All values below are estimates from a machine-learned model of what the named method would give, not calculations or measurements. Some random noise has been added.

What does surrogate r2SCAN give for the dopant segregation energy (positive if the dopant prefers the semiconductor interior to every interface site) of Fe at an interstitial site at an interface site in the amorphous La2O3/Si(001) stack (remark: an idealized interface; a learned potential made the glass)? 0.3 eV.
Next is Pt(111) on YOF(0001) (rhombohedral oxyfluoride structure) with 9.2e14 atoms/cm² of B trapped beneath the film (remark: this method failed a lab check: a work of adhesion's change between two substrates), where surrogate r2SCAN+rVV10 puts the interfacial work of separation at 0.5 J/m².
Within the surrogate HSE06 approximation, the association energy (energy released on pairing, with all species neutral) for the Y-on-Ga substitution with one Ti atom in place of a host Ga atom as its nearest neighbour in GaSb takes the value about 0.4 eV.
For Ag(111) on B-ended CuAl2-type W2B(001) with an amount of F equivalent to 1/2 ML between them (remark: not checked against measurements), the work of adhesion (energy per area to part the interface into relaxed surfaces, leaving the impurity where the energy is lower) at the surrogate r2SCAN level of theory is 0.6 J/m².
The surrogate r2SCAN value of the interfacial segregation energy (energy at the preferred interface site, taking the semiconductor interior as zero) for an extra Li atom between lattice sites at the junction of ScRu (relaxed from COD 1523180) and Ge(001) (remark: an idealized interface) is about -0.5 eV.
Surrogate HSE06 binding energy (drop in energy from two distant neutral defects to one neutral pair) for the nearest-neighbour pair of P at a site normally held by B and a single Al atom replacing B in BN (P63/mmc): about 1.94 eV.
At the surrogate r2SCAN level, the segregation energy per dopant atom for the P_Ge substitutional defect at the junction of Li and Ge(111) (remark: an idealized interface) is -1.2 eV.
The predicted pairwise binding energy for the nearest-neighbour configuration of substitutional Fe on the Ge site and one Ag atom in an interstitial position in SiGe (F-43m) (remark: all defects neutral), using surrogate HSE06, is about 1.9 eV.
The pair stabilization energy (energy saved by combining two neutral defects into a neutral complex) obtained with surrogate HSE06 for a single Mg atom replacing In and an extra Mn atom between lattice sites on neighbouring sites in InGaAs2 (P-4m2) is 1.4 eV.
When In at a site normally held by Ge placed at the amorphous Al0.8Y0.2O1.5-on-Ge(001) interface (remark: an idealized interface; a learned potential made the glass) is treated with surrogate r2SCAN, the best-site segregation energy (interface minus semiconductor interior) is about -0.4 eV.
The entry for one Na atom in place of a host Si atom and N on the C sublattice in adjacent positions in the SiC (P63mc) lattice records the surrogate HSE06 pair binding energy (energy of the isolated neutral defects minus that of the neutral pair) as 3.7 eV.
For the pairwise binding energy for the Ag_i defect immediately neighbouring one B atom in place of a host Si atom in 4H-SiC (remark: all defects neutral), the surrogate HSE06 value is 4.43 eV.
If surrogate r2SCAN is used for amorphous SiO2 on SiGe3(001) with the Ni interstitial at the interface (remark: an idealized interface; a learned potential made the glass), the resulting segregation energy (negative when the best interface site is more stable than a site inside the semiconductor) is -0.3 eV.
In the case of In on the Zr sublattice immediately neighbouring the P_O substitutional defect in monoclinic ZrO2, the binding energy (energy released when two neutral defects form a neutral pair) from surrogate HSE06 is 1.65 eV.
Within surrogate r2SCAN+rVV10, the film-substrate work of separation (including relaxation, with the impurity remaining on the surface where it is more stable) for W(110) in contact with CaO(110) (rock salt structure) across an interface containing 9.3 atoms of O per square nanometre (remark: this method failed a lab check: a work of adhesion's change between two substrates) comes to 1.4 J/m2.
Estimated association energy (energy released on pairing, with all species neutral) for substitutional As on the Al site and the Zn_La substitutional defect in adjacent positions in the LaAlO3 lattice (surrogate HSE06): 4.8 eV.
For the F_Si substitutional defect as a nearest neighbour of an interstitial O atom in SiGe, the surrogate HSE06 pair binding energy (energy of the isolated neutral defects minus that of the neutral pair) is about 1.3 eV.
